Surrogate-model predictions for real and hypothetical materials (not first-principles results).

Q: What does ML-r2SCAN give for Nb2V2W (Cmcm, #63)?
A: The unscreened plasma frequency is 4.7 eV.